Machine-learning estimates, not calculations

| formula | functional | remark | ideal work of separation [J/m2] |
|---|---|---|---|
| P-3m1 TiTe2(0001) on F-43m CdTe(100) | ML-predicted r2SCAN+rVV10 | this method failed a lab check: work of separation | 0.27 |
| cubic ZrN(100)/trigonal SrMg2Sb2(0001) interface | ML-predicted r2SCAN+rVV10 | this method failed a lab check: work of separation | 1.01 |